Estimated by a model fitted to DFT

Within estimated r²SCAN+rVV10, LaZn(110) (Pm-3m) grown on TbAs(100) (Fm-3m) is found to have a work of separation of 1.7 J/m².
Within estimated r²SCAN+rVV10, KSmS₂(10-14) (R-3m) grown on BaPbO₃(100) (Imma) is found to have a work of separation of 1 J/m².